Machine-learning estimates, not calculations

## cubic Laves phase YNi2 (111) with a C15 PrMg2 (100) overlayer
estimated r2SCAN+rVV10 results
work of separation: 2.6 J/m²

## hexagonal HfB2 (0001) with a hexagonal Re (10-11) overlayer
estimated r2SCAN+rVV10 results
work of separation: 6.1 J/m²

## hexagonal TlInS2 (10-12) with an α-W (111) overlayer
estimated r2SCAN+rVV10 results
remark: this method failed a lab check: work of separation
work of separation: 2.4 J/m²

## rhombohedral KYS2 (0001) with a cubic BaNbO3 (100) overlayer
estimated r2SCAN+rVV10 results
remark: this method failed a lab check: work of separation
work of separation: 0.5 J/m²

## cubic RbCaF3 (110) with a cubic HoTl (110) overlayer
estimated r2SCAN+rVV10 results
remark: this method failed a lab check: work of separation
work of separation: 1 J/m²

## orthorhombic Cs2P3 (001) with an orthorhombic CaSO4 (010) overlayer
estimated r2SCAN+rVV10 results
work of separation: 0.3 J/m²

## I4/mcm W5Si3(101) on Pm-3m CsBr(110)
estimated r2SCAN+rVV10 results
remark: this method failed a lab check: work of separation
work of separation: 0.6 J/m²

## body-centered tetragonal In (001) with a cubic TaN (100) overlayer
estimated r2SCAN+rVV10 results
work of separation: 1.2 J/m²

## Pm-3m TiRe(110) on P63/mmc Ti(10-10)
estimated r2SCAN+rVV10 results
work of separation: 5.2 J/m²

## orthorhombic La3TaO7 (100) with a fcc Rh (110) overlayer
estimated r2SCAN+rVV10 results
remark: this method failed a lab check: work of separation
work of separation: 1.4 J/m²

## PbFCl-type BaHCl (001) with a B20 PdGa (100) overlayer
estimated r2SCAN+rVV10 results
remark: this method failed a lab check: work of separation
work of separation: 0.4 J/m²

## TiO2 (101) [P4_2/mnm] with an orthorhombic Cr3C2 (001) overlayer
estimated r2SCAN+rVV10 results
remark: this method failed a lab check: work of separation
work of separation: 2.5 J/m²

## tetragonal Si3Ge (112) [diamond structure (110)] with a perovskite CaSnO3 (100) overlayer
estimated r2SCAN+rVV10 results
work of separation: 2.4 J/m²

## cubic ScAs (100) with a tetragonal TaMoN (001) overlayer
estimated r2SCAN+rVV10 results
work of separation: 1.3 J/m²

## Fm-3m Pd(100) on Pbam Y4C5(110)
estimated r2SCAN+rVV10 results
work of separation: 3.4 J/m²

## bcc Na (110) with a cubic FeNi3 (110) overlayer
estimated r2SCAN+rVV10 results
work of separation: 1.6 J/m²